Within ML-r2SCAN, Bi7CoBa16P8O48 in Fm-3m, #225 is found to have an ε_elec from r2SCAN of 4.6.
HoAgSe2 in P212121 was studied in ML-r2SCAN, where its ε_elec from r2SCAN equals 7.7.
Within ML-r2SCAN and r2SCAN+rVV10, Fr7CsCa8Br24 in P21/c is found to have an electronic part of the relative permittivity (ε_el) of 2.9.
Within ML-HSE06, Al2MgSiO6 in P2/c, #13 is found to have an electronic part of the relative permittivity (ε_el) of 2.8.
Within ML-r2SCAN, Na2Ba2ZrTiTa2O12 in R-3m is found to have an ε_elec from r2SCAN of 5.0.
Within ML-r2SCAN, Nd3Au3As4 in I-43d is found to have an electronic part of the relative permittivity (ε_el) of 21.
BiPbO2Br in I4mm, #107 was studied in ML-r2SCAN and HSE06, where its electronic part of the relative permittivity (ε_el) equals 5.7.
Within ML-HSE06, FrBO2 in Pnma, #62 is found to have an electronic part of the relative permittivity (ε_el) of 2.5.
InZn2RbTe4 in P2_1/c, #14 was studied in ML-HSEsol, where its electronic part of the relative permittivity (ε_el) equals 6.5.
MoInAuS4 in P1, #1 was studied in ML-r2SCAN and r2SCAN+rVV10, where its electronic part of the relative permittivity (ε_el) equals 9.
ThLi8Te6 in R-3, #148 was studied in ML-r2SCAN and r2SCAN+rVV10, where its electronic part of the relative permittivity (ε_el) equals 5.6.
MnSi2 in P6_222, #180 was studied in ML-r2SCAN, where its electronic part of the relative permittivity (ε_el) equals 27.
Within ML-HSE06, on the structure from r2SCAN, NpLaNa2O6 in P2_1/c, #14 is found to have an ε_∞ (HSE06) of 3.9.
CdNi2TeO6 in R3 was studied in ML-HSE06, on the structure from r2SCAN+U, where its ε_∞ (HSE06) equals 4.2.
BaGdAgTe3 in Cmcm was studied in ML-HSE06, where its electronic part of the relative permittivity (ε_el) equals 7.7.
NaSi2N3 in Cmc21 was studied in ML-r2SCAN, where its ε_elec from r2SCAN equals 4.0.
Within ML-HSE06, MoNi3O6 in C2/m, #12 is found to have an electronic part of the relative permittivity (ε_el) of 5.4.
SnCa3Te4 in P4/mmm, #123 was studied in ML-HSE06, where its electronic part of the relative permittivity (ε_el) equals 12.
Na2KPO4 in Pna2_1, #33 was studied in ML-r2SCAN, where its electronic part of the relative permittivity (ε_el) equals 2.3.
Within ML-HSE06, on the structure from r2SCAN+U, BaY3Zr3PoO15 in Pc is found to have an electronic part of the relative permittivity (ε_el) of 4.5.
Within ML-r2SCAN+U and HSE06, TiCr2Gd2BaO9 in Cmmm, #65 is found to have an electronic part of the relative permittivity (ε_el) of 5.1.
Within ML-r2SCAN and r2SCAN+rVV10, antiperovskite BiSr3N is found to have an electronic part of the relative permittivity (ε_el) of 9.
Sn4Ag3K2Ge6Cl25 in Cmc2_1, #36 was studied in ML-r2SCAN, where its ε_elec from r2SCAN equals 3.9.
GaCsCl4 in Pnma, #62 was studied in ML-HSE06, where its electronic part of the relative permittivity (ε_el) equals 2.5.
GaAgBr4 in P-4m2, #115 was studied in ML-HSE06, where its electronic part of the relative permittivity (ε_el) equals 3.3.
LaB2O4F in Pbca, #61 was studied in ML-HSE06, where its electronic part of the relative permittivity (ε_el) equals 2.8.
Within ML-HSE06, LiAgBi2S4 in P2/m is found to have an electronic part of the relative permittivity (ε_el) of 11.
Within ML-r2SCAN, SnCdCu2TeS3 in Cm, #8 is found to have an ε_elec from r2SCAN of 11.
Within ML-r2SCAN, LaNaTe2 in P2_1/m, #11 is found to have an ε_elec from r2SCAN of 6.6.
KAs3O8 in C2/c, #15 was studied in ML-HSE06, where its electronic part of the relative permittivity (ε_el) equals 2.9.
Ge3Ir2Ru2S7 in P1 was studied in ML-r2SCAN, where its electronic part of the relative permittivity (ε_el) equals 14.
Zn2HgSi3As6 in C2, #5 was studied in ML-r2SCAN, where its ε_elec from r2SCAN equals 12.